Surrogate-model predictions

Crystal	Space group	System	Method	Remark	Result
α-quartz SiO2	-	Ge_Si-P_Si complex	ML-predicted HSE06	-	energy released by the reaction Ge_Si(0) + P_Si(-1) → Ge_Si–P_Si(-1) 1.11 eV
polar orthorhombic HfO2	-	first-neighbour pair formed by N at a site normally held by O and a single Na interstitial	ML-HSE06	-	binding energy with the Fermi level at mid-gap 0.32 eV
bixbyite In2O3	-	C_O-Cu_i pair	estimated HSE06	-	binding energy (positive if they attract) (Fermi level at mid-gap) -1.36 eV
4H-SiC	P63mc	F_i interstitial next to a Ni interstitial	ML-HSE06	-	binding energy of the 0 complex 1.03 eV
monoclinic ZrO2	-	nearest-neighbor pair of substitutional Sn on the Zr sublattice and Si at a Zr site	ML-HSE06	-	binding energy of the complex formed via Si_Zr(0) + Sn_Zr(-2) → Si_Zr–Sn_Zr(-2) 0.66 eV
α-Al2O3	-	Ge in interstitial configuration with charge +2	estimated r2SCAN	-	migration enthalpy 2.48 eV
zinc-blende InP	F-43m	K on the In sublattice and the P_In substitutional defect side by side	ML-estimated HSE06	shallow levels aren't counted	transition level above valence band (+1/0) 0.27 eV
La2O3	-	diffusing Zr interstitials, q = +4, hexagonal	surrogate r2SCAN	-	migration barrier 1.68 eV
wurtzite GaN	P63mc	1NN complex of Ni at a site normally held by Ga with Y occupying one Ga site	ML-predicted HSE06	-	association energy for Ni_Ga(+1) + Y_Ga(0) → Ni_Ga–Y_Ga(+1) 0.18 eV
wurtzite AlN	P63mc	complex of substitutional Fe on the Al site and a vacancy on the N sublattice at nearest-neighbour separation	ML-estimated HSE06	shallow levels aren't counted	(+1/0) level measured from the valence band maximum 2.17 eV
Ge	Fd-3m	P interstitial [0], diamond-cubic	surrogate r2SCAN	-	diffusion barrier 0.36 eV
MoS2	-	Ca interstitial with charge +2, bulk 2H	surrogate r2SCAN	-	diffusion barrier 1.43 eV
diamond cubic Si	Fd-3m	substitutional nitrogen impurity paired with a vanadium interstitial defect	ML-predicted HSE06	-	association energy for N_Si (q = 0) + vanadium_i (q = +1) → (N_Si–vanadium_i) (q = +1) (energy cost of separating the pair) 1.89 eV
zinc-blende SiGe	F-43m	Ru occupying one Si site and P substituting for Ge side by side, an ordered alloy	surrogate HSE06	-	E_B (neutral) 0.96 eV
GaP	F-43m	W_int with charge +2, zinc-blende	ML-estimated r2SCAN	-	long-range migration barrier 1.27 eV
Hf0.5Zr0.5O2 in hafnia's polar orthorhombic form, with Hf and Zr in alternate (001) planes	-	nearest-neighbor pair of substitutional sulfur on the oxygen sublattice and lutetium on the zirconium site	ML-estimated HSE06	-	E_B (neutral) 1.28 eV